ML-r2SCAN gives Cu and Ge on each other's sites in trigonal CuGeC (space group P-3m1) (charge: 0) a swap energy ΔE_swap for two nearby atoms of 1.4 eV.
ML-HSE06 predicts that rhombohedral AgCSeO3Cl3(11-20) surface (space group R-3) (from the bulk band edges) has an ionization potential (IP) of 7.3 eV.
ML-r²SCAN+U and HSE06 gives Zn2Ti3O8 (space group P63mc) a static dielectric constant κ of 38.
ML-r²SCAN+rVV10 predicts that orthorhombic Na2CuAs (space group Cmcm) has a bulk elastic modulus of 37 GPa.
ML-r2SCAN gives monoclinic CaSiO3(010) surface (space group C2/c) an E_surf of 0.9 J/m².
ML-r²SCAN+rVV10 predicts that the MgCO3(10−14)/TiN(001) interface (remark: this method failed a lab check) has a separation work of 0.5 J/m².
ML-r²SCAN+rVV10 with HSE06 band edges gives V_O in tetragonal RbAgO (space group I4/mmm) (remark: further charges may be stable) a (+/0) donor level above the valence band of 0.7 eV.
ML-r2SCAN gives Ti2N on top of AlP(110) a γ_int of 1.2 J/m².
ML-r²SCAN+rVV10 predicts that amorphous Ge6Sb64S30 (remark: a learned potential made the glass) has a per-atom formation energy of 0.0 eV per atom.
ML-r2SCAN gives orthorhombic BiInO3 (space group Pnma) a static dielectric constant κ of 52.
ML-r2SCAN gives hexagonal Cu5Zn (space group P-62m) an estimated energy band gap of 0.0 eV.
ML-r²SCAN+rVV10 predicts that fcc Cu(110) covered by TiSi2(001) (Cmcm) (remark: this method failed a lab check) has an ideal work of separation (W_sep) of 3.0 J/m².
ML-r²SCAN+rVV10 gives 1L-SnSe supported on VTe2 an unrelaxed separation energy per unit area of 0.4 J/m².
ML-r2SCAN predicts that monoclinic NiAu2O4(010) surface (space group C2/c) has an ionization potential (IP) of 6.4 eV.
ML-r²SCAN+U gives Rb4LaTlSb6O20 (space group P-1) a shear modulus of 36 GPa.
ML-r²SCAN+rVV10 gives orthorhombic GaO2H(100) covered by cubic TiRu(110) (remark: this method failed a lab check) an ideal work of separation (W_sep) of 2.1 J/m².